# Output of a DFT surrogate for real and hypothetical materials

ML-r²SCAN gives a (10-1)-oriented surface of Gd4CuCr6O24 (space group P1, triclinic) (from the bulk band edges) an IP of 6.41 eV.
ML-r2SCAN with HSE06 band edges predicts that AlGaN2(000-1) with a NiGe overlayer (remark: this method failed a lab check) has an n-type Schottky barrier height of 1.89 eV.
ML-HSE06 with spin-orbit coupling where it matters, averaged at 300 K, over all directions gives Li2Y2FeS5 (space group P3m1) (carriers: holes) an average hole effective mass (HSE06) of 6.5 mₑ.
ML-r2SCAN+rVV10 with HSE06 band edges gives Ta(110) bonded to MgWO4(010) an n-type Schottky barrier height of 0.48 eV.